cubic LaAlO$_3$(110)/orthorhombic GeSe(100)
functional: ML-r2SCAN+rVV10
remark: this method failed a lab check
work of separation per unit area: 0.53 J/m2

cubic AlAs(110)/cubic Pt(111)
functional: ML-r2SCAN+rVV10
remark: this method failed a lab check
work of separation per unit area: 2.84 J/m2

P-4m2 InGaAs2(112) [zincblende (110)] on Pm-3m Rb3AuO(100)
functional: ML-r2SCAN+rVV10
remark: this method failed a lab check
work of separation per unit area: 0.74 J/m2

tetragonal Mo$_2$N(001)/hexagonal NiSb(10-11)
functional: ML-r2SCAN+rVV10
remark: this method failed a lab check
work of separation per unit area: 2.86 J/m2

cubic LaRu$_2$(110)/cubic RbBr(100)
functional: ML-r2SCAN+rVV10
remark: this method failed a lab check
work of separation per unit area: 0.57 J/m2

cubic Sc$_2$O$_3$(100)/monoclinic VS$_4$(11-1)
functional: ML-r2SCAN+rVV10
remark: this method failed a lab check
work of separation per unit area: 0.89 J/m2

cubic YRh$_2$(100)/tetragonal PrOBr(001)
functional: ML-r2SCAN+rVV10
remark: this method failed a lab check
work of separation per unit area: 0.70 J/m2

tetragonal HfO$_2$(001)/tetragonal MoSi$_2$(110)
functional: ML-r2SCAN+rVV10
remark: this method failed a lab check
work of separation per unit area: 1.62 J/m2

orthorhombic Co$_2$Si(001)/cubic Ar(100)
functional: ML-r2SCAN+rVV10
remark: this method failed a lab check
work of separation per unit area: 0.14 J/m2

I41/amd HfSiO4(100) on P42/nmc HgI2(001)
functional: ML-r2SCAN+rVV10
remark: this method failed a lab check
work of separation per unit area: 0.32 J/m2

tetragonal Mo$_2$N(101)/trigonal GeO$_2$(10-10)
functional: ML-r2SCAN+rVV10
remark: this method failed a lab check
work of separation per unit area: 3.76 J/m2

monoclinic BiScO$_3$(010)/tetragonal MgGeAs$_2$(100)
functional: ML-r2SCAN+rVV10
remark: this method failed a lab check
work of separation per unit area: 1.33 J/m2

tetragonal IrO$_2$(101)/cubic FeSi(100)
functional: ML-r2SCAN+rVV10
remark: this method failed a lab check
work of separation per unit area: 3.37 J/m2

Pnma Cr3C2(001) on Fd-3m LaRu2(100)
functional: ML-r2SCAN+rVV10
remark: this method failed a lab check
work of separation per unit area: 4.06 J/m2

tetragonal LaOF(100)/rhombohedral GeTe(11-20)
functional: ML-r2SCAN+rVV10
remark: this method failed a lab check
work of separation per unit area: 0.67 J/m2

cubic CoAl(110)/cubic InP(110)
functional: ML-r2SCAN+rVV10
remark: this method failed a lab check
work of separation per unit area: 2.05 J/m2